Surrogate-model predictions

P63/mmc MoSe2(0001) on Fm-3m RbI(100) by ML-r2SCAN+rVV10 -> ideal work of separation (W_sep) 0.24 J m-2
TiAl(101) on MoSi2(101) (molybdenum disilicide structure) by ML-r2SCAN+rVV10 (remark: this method has passed no lab check, and failed one on pairs that react) -> separation work 3.46 J m-2
I4/mcm Ir3Si(101) on Pnma Ca2Sn(100) by ML-r2SCAN+rVV10 (remark: this method failed a lab check: work of separation) -> ideal work of separation (W_sep) 2.46 J m-2
P6/mmm AlB2(10-11) on R-3 ZnTiO3(0001) by ML-r2SCAN+rVV10 (remark: this method failed a lab check: work of separation) -> ideal work of separation (W_sep) 1.31 J m-2
Pm-3m ScPt(111) on R-3m Ba2NF(10-14) by ML-r2SCAN+rVV10 (remark: this method failed a lab check: work of separation) -> ideal work of separation (W_sep) 1.61 J m-2
Cc Ga2Se3(010) on Amm2 BaTiO3(010) by ML-r2SCAN+rVV10 -> ideal work of separation (W_sep) 0.99 J m-2
P63/mmc Lu(10-11) on P63/mmc Sc2O2S(0001) by ML-r2SCAN+rVV10 (remark: this method failed a lab check: work of separation) -> ideal work of separation (W_sep) 2.22 J m-2
P63/mmc Mo2GaC(0001) on Fm-3m Na2O(110) by ML-r2SCAN+rVV10 (remark: this method failed a lab check: work of separation) -> ideal work of separation (W_sep) 1.8 J m-2
P4/nmm HfSiS(001) on P6/mmm SrAg5(10-10) by ML-r2SCAN+rVV10 -> ideal work of separation (W_sep) 1.11 J m-2
Im-3m Li(110) on Pnma Cd2GeAs4(001) by ML-r2SCAN+rVV10 (remark: this method failed a lab check: work of separation) -> ideal work of separation (W_sep) 1.19 J m-2
Cmcm NbB(001) on P212121 BeO2H2(011) by ML-r2SCAN+rVV10 (remark: this method failed a lab check: work of separation) -> ideal work of separation (W_sep) 1.07 J m-2
I-4 Ni3P(100) on Fm-3m ErSb(100) by ML-r2SCAN+rVV10 -> ideal work of separation (W_sep) 2.37 J m-2
P63/mmc VP(10-10) on Pnnm FeAs2(101) by ML-r2SCAN+rVV10 (remark: this method failed a lab check: work of separation) -> ideal work of separation (W_sep) 2.56 J m-2
R-3m PtTe(0001) on P42/mnm Ti2N(111) by ML-r2SCAN+rVV10 -> ideal work of separation (W_sep) 2.22 J m-2
Pm-3m Ti3AlN(110) on Fd-3m ZnCr2O4(100) by ML-r2SCAN+rVV10 (remark: this method failed a lab check: work of separation) -> ideal work of separation (W_sep) 4.3 J m-2
Pm-3m NdZn(110) on Pbcn Rh2O3(100) by ML-r2SCAN+rVV10 (remark: this method failed a lab check: work of separation) -> ideal work of separation (W_sep) 3.65 J m-2
C2/m NbTe2(10-1) on P4132 Nb3Al2C(100) by ML-r2SCAN+rVV10 -> ideal work of separation (W_sep) 1.7 J m-2
Fm-3m NaBr(100) on Fm-3m MgSe(100) by ML-r2SCAN+rVV10 -> ideal work of separation (W_sep) 0.23 J m-2
Fm-3m Al(111) on Pm-3m TiTc(111) by ML-r2SCAN+rVV10 -> ideal work of separation (W_sep) 4.29 J m-2
Fm-3m HoS(100) on P63/mmc Nb4AlC3(0001) by ML-r2SCAN+rVV10 -> ideal work of separation (W_sep) 2.17 J m-2
Fm-3m Pt(110) on C2/c SrAl4O7(110) by ML-r2SCAN+rVV10 (remark: this method failed a lab check: work of separation) -> ideal work of separation (W_sep) 1.9 J m-2
F-43m LiAlSi(110) on Fm-3m PbSe(110) by ML-r2SCAN+rVV10 -> ideal work of separation (W_sep) 1.09 J m-2
P63/mmc TaS2(0001) on I4/mmm Sr3Ti2O7(001) by ML-r2SCAN+rVV10 (remark: this method failed a lab check: work of separation) -> ideal work of separation (W_sep) 0.61 J m-2
R-3m SmSI(0001) on R-3m RbYS2(10-11) by ML-r2SCAN+rVV10 -> ideal work of separation (W_sep) 0.21 J m-2